At the ML-r²SCAN level, BaPt3AuGa intermetallic (P-6m2) shows a real part of the dielectric function at 633 nm of -3.7.